Estimates from a network trained on simulations for real and hypothetical materials:

With ML-DFT (r2SCAN), we obtain for CaFeCuP2 (#119) a formation energy from the elements of -0.68 eV per atom.